Neural-network predictions for real and hypothetical materials.

We ran ML-r2SCAN on Sc4Si8Ni3Pt3 (Cmce) and found that its estimated band-gap energy is 0.00 eV.
We ran ML-HSE06 on the point defect Mn_Mo in CaMoO4 (I4_1/a) (remark: further charges may be stable) and found that its (+1/0) level relative to the valence band maximum is 1.20 eV.
When interstitial H in IrP3 (Im-3) is calculated with ML-HSE06 (remark: further charges may be stable), the (0/−1) level relative to the valence band maximum is 0.12 eV.
We ran ML-r2SCAN with HSE06 band edges on the point defect F_i in ZnCd3B8F32 (P4_2/m) (in the growth that favours it most) (remark: further charges may be stable) and found that its formation energy (EF = Eg/2) is 0.78 eV.
When the (1 0 0) surface of Ba5Mo2N7 (P-1) (from the bulk band edges) is calculated with ML-r2SCAN, the E_vac − E_VBM is 1.84 eV.
When trigonal Te(10-10) on a cubic SiGe(110) substrate is calculated with ML-r2SCAN+rVV10 (remark: this method failed a lab check), the ideal work of separation is 1.16 J m-2.
When the point defect Ag_Mg in wurtzite-derived Mg2PN3 is calculated with an ML model of the study of a defect (r2SCAN, against HSE06's band edges, with one trapped carrier's self-interaction removed) (remark: further charges may be stable), the ΔHf of the defect at EF = E_VBM + Eg/2 in its most favorable growth limit is 2.05 eV.
We ran ML-HSE06 with spin–orbit coupling on the junction between In0.125Ga0.875As0.6875Sb0.3125 and Hg0.25Zn0.1875Mg0.5625Se, strained to InP (001) (remark: this method failed a lab check) and found that its valence-band offset (first layer minus the second layer) is 1.37 eV.
When the junction between Hg0.125Zn0.875S0.6875Te0.3125 and Al0.375Ga0.625As0.375Sb0.625, strained to GaAs0.5625Sb0.4375 (001) is calculated with ML-HSE06 with spin–orbit coupling (remark: this method failed a lab check), the valence-band offset (first layer minus the second layer) is -0.85 eV.
When amorphous Si–La–O–N (33.8 at.% Si, 5.5 at.% La, 30.3 at.% O and 30.3 at.% N) is calculated with ML-r2SCAN+rVV10 (remark: a learned potential made the glass), the ΔE_form is -2.07 eV/atom.
When KCaScGeO5 (Cmme) is calculated with ML-r2SCAN, the B0 is 99 GPa.
When SrZnF4 (Cmc21) is calculated with ML-r2SCAN, the static k value is 11.8.
When Cr2Ti3GeO11 (P-1) is calculated with ML-r2SCAN+U, the shear modulus is 112 GPa.
When amorphous Cu56Zr22La22 oxide is calculated with ML-r2SCAN+rVV10 (remark: a learned potential made the glass), the ΔE_form is -2.53 eV/atom.
When Al8Cr2CuSbPd6 (R-3m) is calculated with ML-r2SCAN, the plasma frequency is 3.80 eV.
We ran ML-r2SCAN on Y3Ga5O12 (Ia-3d) and found that its r2SCAN-calculated ε_inf is 3.83.